Compound & Symmetry & Theory & Eg (r2SCAN+SOC) [eV] \\
\hline
Fr2ThW3O12 & R-3m & ML-r2SCAN + spin-orbit coupling & 2.55 \\
C₃₂H₂₈N₆NiO₄ & P-1 & ML-r2SCAN + spin-orbit coupling & 1.87 \\